Estimates, from a fitted model

Each compound, then its ML-estimated fundamental gap [electron volts]
MgS0.3Se0.7 = 4.6
Ga6Na3Ba2O12F = 4.3
Si2.1Ge0.9N4 = 4.7
Cu8GeO6 = 1.9
Si0.15P0.85 = 1.0
Cs2AgBiBr5.84Cl0.16 = 2.2
K2VCu2S4 = 1.8
GaP0.82Sb0.18 = 1.8
Mn3TaGdO7 = 3.0
Ag0.892Ga5.503Se1.9013S5.7038 = 2.6
EuCs2C2O6 = 3.1
Cs2NaSb = 1.0
Mo0.82W0.18S0.3Se1.7 = 1.6
Bi6Zn2Ca3S14 = 1.4
Ga2S1.21Te1.79 = 1.8
LuSbO4 = 4.2
TbK3I6 = 3.6
Na2MnF0.03H8.97 = 3.4
FeV2Y3O11 = 2.2
mercury dihydride (HgH2) = 3.7
Sn2GaKS6 = 2.6
Zn0.99Al0.01Sb0.01Te0.99 = 2.2
Zn0.93In0.07S = 3.4
CuIn0.27Ga0.73S1.91Se0.09 = 2.0